Learned estimates of DFT results.

When the NbWCo4(110) surface [#216] is calculated with ML-r2SCAN meta-GGA, the vacuum work function is 4.4 eV. We ran ML-optB86b-vdW on ScZrGeTe [R3m] and found that its formation energy is -1.0 eV atom⁻¹. When amorphous AsCN (atomic ratio As:C:N = 15:64:21, 2.856 g/cc) is calculated with ML-r2SCAN+rVV10 (remark: a learned potential made the glass), the Young's modulus is 350 GPa. When diffusion of interstitial Bi in KSnBi [#186] (path: the easiest) is calculated with ML-r2SCAN+rVV10 on a learned potential's paths, the diffusion barrier is 0.3 eV. When Y2FeCrO6 [#14] is calculated with ML-r2SCAN+U, the compression modulus is 197 GPa. When I41/amd Sn(110) on Pnma LaGaO3(110) is calculated with ML-r2SCAN+rVV10 (remark: this method failed a lab check), the work of separation W_sep is 0.9 J/m². We ran an ML model of a dielectric-dependent hybrid+SOC on KNbO3/KSbO3, pseudomorphic on NdGaO3(001) (remark: this method failed a lab check) and found that its E_v(KNbO3) - E_v(KSbO3) is 0.4 eV. We ran ML-r2SCAN meta-GGA on a RuSr electrode on HfO2 (remark: a learned potential made the glass) and found that its unrelaxed work of separation is 2.3 J/m². We ran ML-RPBE on the Ti3Au4Al(101) surface [#139] and found that its ΔE_CO* (RPBE) is -1.4 eV. We ran ML-r2SCAN meta-GGA on a LaTi electrode on HfO2, with 4.5 O/nm² at the interface (remark: a learned potential made the glass; this method failed a lab check) and found that its Φ_m,eff is 3.3 eV. We ran ML-r2SCAN meta-GGA on the CaRuAl2(105) surface [#71] and found that its vacuum work function is 3.5 eV. We ran ML-r2SCAN+rVV10 on a Ni(001) coating on Ta2C(01−11) (remark: this method failed a lab check) and found that its work of separation W_sep is 4.5 J/m².